None of the values below was calculated or measured; each is a machine-learned estimate of what the named method would yield. Some random noise has been added.

ML-predicted r²SCAN | the ScNiSi/Si(111) interface with a substitutional Mg atom (remark: an idealized interface) | segregation energy (negative when the best interface site is more stable than a site inside the semiconductor) | about -1.6 eV
Based on ML-predicted HSE06, the binding energy of the complex (neutral defects, isolated defects minus complex) for a defect pair of a C atom occupying a S lattice site and a vacancy on the W sublattice (CS–VW) in 2H-tungsten disulphide is estimated at about 0.57 eV.
Our ML-predicted HSE06 estimate of the binding energy (neutral defects, energy released on pairing) for the Bi–vacancy pair in cubic diamond (carbon) is about 10.9 eV.
The table lists the ML-predicted r²SCAN interfacial work of separation (both surfaces relaxed, impurity retained by the one that binds it more strongly) for the Cd(0001)/LiNbO3(11-20) junction incorporating H at 0.82 monolayer coverage (remark: not checked against measurements) as 0.00 J/m².
Applied to Pd on Ge's site next to interstitial Pd in diamond-cubic Ge (Fd-3m), ML-predicted HSE06 gives the association energy (isolated defects minus complex) for neutral pair from neutral constituents as about 1.8 eV.
For the association energy (neutral defects, energy released on pairing) of interstitial lithium complexed with a substitutional niobium impurity (Li_i–Nb_Si) in diamond cubic silicon, ML-predicted HSE06 yields 0.7 eV.
The short answer is that the ML-predicted HSE06 neutral-interstitial binding energy for a dopant-vacancy complex of composition P3V in diamond-cubic Ge (Fd-3m) after capturing one S atom in an interstitial position is about 2.1 eV.
We consider the defect in α-Ge made by adding the Fe interstitial to a vacancy decorated with two In on adjacent substitutional sites (remark: all defects neutral), for which the ML-predicted HSE06 incremental interstitial binding energy is 2.0 eV.
When a single H interstitial sitting between the YGe (CrB type) film and the Si(110) surface (remark: an idealized interface) is treated with ML-predicted r²SCAN, the segregation energy (negative when the best interface site is more stable than a site inside the semiconductor) is -1.7 eV.
ML-predicted r²SCAN work of separation for an overlayer of Ni(001) on baddeleyite-type ZrO2(-111) with Si at a coverage of 0.38 ML at the buried interface (remark: not checked against measurements): about 1.1 J/m².
Checked the ML-predicted r²SCAN segregation energy (minimum dopant energy over interface sites minus its energy within the semiconductor) for the PdGe/Si(111) interface with O at an interstitial site (remark: an idealized interface) and got about -0.08 eV.
As for Ti on Ge's site next to interstitial C in diamond-cubic Ge (Fd-3m), the E<sub>bind</sub> for neutral defects (isolated defects minus complex) with ML-predicted HSE06 comes out at 2.0 eV.
The ML-predicted r²SCAN prediction for the interfacial segregation energy (energy at the preferred interface site, taking the semiconductor interior as zero) of the Au (fcc)/Si(110) heterointerface hosting an interstitial Cr atom (remark: an idealized interface) is about -1.2 eV.
Checked the ML-predicted HSE06 pair binding energy (neutral defects, positive if bound) for scandium in an interstitial position paired with hafnium in an interstitial position in diamond cubic elemental silicon and got 1.29 eV.
